| Formula | Space group | Case | Theory | Remark | Result |
|---|---|---|---|---|---|
| GaSb(100)/RuB₂ interface | - | - | ML-r2SCAN with HSE06 band edges | this method failed a lab check | barrier height ΦBn 0.32 eV |
| (101̄4) rhombohedral B₂FeIrO₆ surface | R3̄, #148 | from the bulk band edges | ML-r2SCAN+U | - | VBM depth below vacuum 6.49 eV |
| MoS₂ monolayer in contact with Tl(0001) | - | - | ML-r2SCAN+rVV10 with HSE06 band edges | this method failed a lab check | barrier height ΦBn 0.22 eV |
| ZrWO4 | P-1 | - | ML-r2SCAN+rVV10 | - | E_form -2.87 eV atom⁻¹ |
| ScAl₃N₄(010) [wurtzite (11-20)]/MgO₂H₂(0001) heterointerface | - | - | ML-r2SCAN+rVV10 with HSE06 band edges | - | valence band offset ΔEv (positive if lower in the substrate) 2.04 eV |
| tetragonal MgTe₂Zn | I4̄2d, #122 | Y_Mg | ML-r2SCAN+rVV10 with HSE06 band edges | further charges may be stable | (+1/0) charge transition level above the VBM 2.25 eV |
| amorphous Ge₀.₂₉As₀.₁₃S₀.₅₈ | - | - | ML-r2SCAN+D3 | a learned potential made the glass | estimated band gap excluding tail states 2.07 eV |
| monoclinic CrCs₂Cu₂Te₄ | C2/m, #12 | neutral V_Cr, Cr-rich | ML-r2SCAN+rVV10 | - | formation energy E_f 2.10 eV |